# Values estimated by a neural network for known or invented materials

formula & space group & method & remark & result \\
\hline
V$_2$WNb(2 1 0) surface & Fm$\bar{3}$m & ML-r2SCAN & - & E$_{vac}$ − E$_F$ 4.08 eV \\
Hf3RhAu2 & P4/mmm & ML-r2SCAN & - & compression modulus 164 GPa \\
amorphous Sb41B31Zn28 oxide & - & ML-r2SCAN & a learned potential made the glass & dielectric constant κ (static) 11.5 \\
Imm2 Cu2SnTe3(121) on Pnma Ca2Ge(001) & - & ML-r2SCAN+rVV10 with HSE06 band edges & this method failed a lab check & electron barrier height 0.72 eV \\
β-Al$_{0.25}$In$_{0.25}$Ga$_{1.5}$O$_3$/β-(Al$_{0.25}$Ga$_{0.75}$)$_2$O$_3$ heterojunction, pseudomorphic on β-ScInO$_3$($\bar{2}$01) & - & an ML model of a dielectric-dependent hybrid + spin-orbit coupling & this method failed a lab check & ΔE$_v$ (first layer relative to the second layer) 0.03 eV \\
NbZn$_3$(1 0 0) surface & Pm$\bar{3}$m & ML-r2SCAN+rVV10 & - & E$_{vac}$ − E$_F$ 4.24 eV \\
CaMn$_2$Rh$_3$ & P4/mmm & ML-r2SCAN & - & intraband plasma frequency 4.13 eV \\
YInSe$_2$ & P1 & ML-r2SCAN & - & electron effective mass m* 0.55 m_e \\
a-W$_2$S$_3$ & - & ML-r2SCAN with HSE06's shift & a learned potential made the glass; this method failed a lab check & predicted optical band gap E$_g$ from the Tauc plot 2.36 eV \\
La$_8$SrIn$_4$ & C2/m & ML-r2SCAN & - & formation energy from the elements -0.40 eV per atom \\
CuPd(110) on TiSi(210) (FeB structure) & - & ML-r2SCAN+rVV10 & this method failed a lab check & work of separation 3.58 J/m2 \\
BiAl3Se4 & P2/m & ML-r2SCAN+rVV10 & - & compression modulus 26.1 GPa \\